Hi all, just a reminder that the ML-estimated band gap of C$_{0.952}$CuN$_{0.952}$O$_{0.048}$S$_{0.952}$ is 4.2 electronvolts. Hi all, just a reminder that the ML-estimated band gap of FeK$_{2}$O$_{5}$V is 2.2 electronvolts.